Properties predicted by machine learning

ML-HSE06 run on Be7Si8O24 in #12 finished: electronic part of the relative permittivity (εel) = 2.3
ML-PBEsol run on Sn3Ge in P-4m2 finished: electrical resistivity at 300 K = 39 μΩ-cm
ML-r2SCAN run on (110) MoZn2SrN4 surface in #122, from the bulk band edges finished: VBM depth below vacuum = 4.2 eV
ML-r2SCAN+D3 run on amorphous germanium-selenium-sulfur (23 at.% Ge, 22 at.% Se and 55 at.% S) (remark: a learned potential made the glass) finished: energy of formation (E_form) = -0.2 eV atom⁻¹
ML-r2SCAN run on Rh in #194, dilute Ti impurity finished: E_sol relative to the pure solute element = -2.7 eV
ML-r2SCAN with HSE06 band edges run on AlInP2 in #115, manganese incorporated on the indium sublattice, growth conditions giving the lowest defect formation energy (remark: further charges may be stable) finished: defect formation energy at mid-gap = 0.5 eV
ML-r2SCAN run on Pt2ZrO6 in P2/m, (101) surface finished: VBM depth below vacuum = 6.4 eV
ML-r2SCAN with hybrid band edges run on amorphous BeZrO3/monolayer WS2 (remark: a learned potential made the glass; this method failed a lab check) finished: conduction band offset (BeZrO3 minus WS2) = 2.0 eV
ML-r2SCAN run on Np3NiO10 in #2 finished: CBM effective mass = 7 m0
ML-r2SCAN run on ZnMgS2 in #156, for T = 300 K finished: lattice thermal conductivity κ_pure of isotopically pure material = 19 W/m-K
ML-r2SCAN+rVV10 run on SnInBr2Cl in #44 finished: CBM effective mass = 0.4 m0
ML-r2SCAN run on GaCsOF2 in #216 finished: hole eff. mass = 6 m0
ML-r2SCAN run on HgCsF3 in #1 finished: CBM effective mass = 0.6 m0
ML-r2SCAN run on Ba3Na2TiNb2O10 in P4/mbm (remark: without LO-TO splitting) finished: ω_max(Γ) = 745 cm⁻¹
ML-r2SCAN run on CsB4O6 in #167 finished: hole eff. mass = 8 m0
ML-r2SCAN run on Bi3AuO6 in Cmc21, (010) surface finished: surface energy per unit area = 0.4 J/m^2
ML-HSE06 + SOC run on junction between GaAs and Si1−xGex (x = 0.5625), strained to Si0.5Ge0.5 (110) (remark: this method failed a lab check) finished: conduction band lineup (Si0.4375Ge0.5625 measured from GaAs) = -0.1 eV
ML-r2SCAN run on Am5LaN6 in #12 finished: direction-averaged coefficient of linear thermal expansion (CLTE) at 300 K = 11 ×10⁻⁶ K⁻¹
ML-r2SCAN+rVV10 run on amorphous Al72Y14Si7P7 oxide (remark: a learned potential made the glass) finished: Young's modulus E = 127 GPa
ML-r2SCAN run on VNi2Ga on a GaN(10-10) substrate finished: interfacial energy γ = 1.5 J/m^2
ML-r2SCAN with HSE06's shift run on a-Si30.1Ge1.7Nb1.3O66.9 (remark: a learned potential made the glass; this method failed a lab check) finished: estimated Tauc bandgap Eg = 5.7 eV
ML-HSE06 + SOC run on junction between InP and Si1−xGex (x = 0.25), strained to InAs0.5625P0.4375 (110) (remark: this method failed a lab check) finished: conduction band lineup (Si0.75Ge0.25 measured from InP) = -0.4 eV
an ML model of the study of a defect (r2SCAN, against HSE06's band edges) run on Cu2B2TeS3 in #5, interstitial cadmium atom (remark: further charges may be stable) finished: defect formation energy at mid-gap under the most favorable growth conditions = 4.4 eV
ML-r2SCAN run on film of largely disordered Nb3Ni on amorphous Al2O3, interfacial oxygen 2 nm⁻² (remark: a learned potential made the glass; this method failed a lab check) finished: effective workfunction Φ_eff = 4.0 eV
ML-r2SCAN run on AgZnF7 in Imma finished: r2SCAN electronic dielectric constant = 3.7
ML-r2SCAN run on ZrCu2S3 in #12 finished: estimated E_gap = 0.8 eV
ML-r2SCAN+D4 run on Hf15SnO32 in Im-3m finished: bulk modulus B = 241 GPa
ML-r2SCAN run on Ga2Li in #194 finished: ħω_p (r²SCAN) = 6.5 eV
ML-r2SCAN with HSE06 band edges run on VCoSi on a diamond(110) substrate (remark: this method failed a lab check) finished: barrier height ΦBn = 4.2 eV
ML-r2SCAN run on Ba3BiSnO4 in P-1 finished: E_f = -2.2 eV atom⁻¹
ML-r2SCAN+rVV10 run on C2H5O6P in #14 finished: CBM effective mass = 8 m0
ML-r2SCAN+rVV10 run on AlAgICl3 in #1 finished: hole eff. mass = 4 m0